A fitted model's guesses for known or invented materials (not calculations).

1. ZnRh3La2 [No. 166]: ML-r2SCAN+rVV10 shear modulus 34.5 GPa
2. AlSc7Zr5CsN12 [No. 194]: ML-r²SCAN phonon-limited resistivity at 300 K 38.8 μΩ cm
3. GaMg2Pd5 [No. 139]: ML-r²SCAN shear modulus 51 GPa
4. ordered In0.25Ga0.75As [No. 121], (102) face: ML-r²SCAN surface energy 0.63 J/m2